# Estimates from a network trained on simulations for possibly hypothetical materials (not simulated directly)

When K$_{2}$Sr(SeO$_{3}$)$_{2}$ (R$\bar{3}$m) is calculated with ML-r²SCAN, the hole mass (in the ab plane) is 7.6 m_e.

We ran ML-r2SCAN+rVV10 on Cd$_{3}$In$_{2}$Se$_{6}$ (R3) and found that its hole mass (in the ab plane) is 1.22 m_e.

We ran ML-r2SCAN+U on BaNiMnO$_{6}$ (P312) and found that its hole mass (in the ab plane) is 5.2 m_e.

When Sr$_{2}$ZrWO$_{6}$ (I4/mmm) is calculated with ML-r2SCAN+U, the hole mass (in the ab plane) is 3.4 m_e.

When KCaFeF$_{6}$ (P$\bar{3}$1c) is calculated with ML-r²SCAN, the hole mass (in the ab plane) is 34 m_e.

We ran ML-r²SCAN on Tl$_{3}$MgPu$_{2}$O$_{9}$ (P$\bar{3}$m1) and found that its hole mass (in the ab plane) is 2.69 m_e.

We ran ML-r2SCAN+rVV10 on Ca$_{3}$Bi$_{2}$Se$_{6}$ (R$\bar{3}$m) and found that its hole mass (in the ab plane) is 0.52 m_e.

When GaSbO$_{4}$ (gallium antimonate) (I$\bar{4}$) is calculated with ML-r2SCAN+rVV10, the hole mass (in the ab plane) is 8.4 m_e.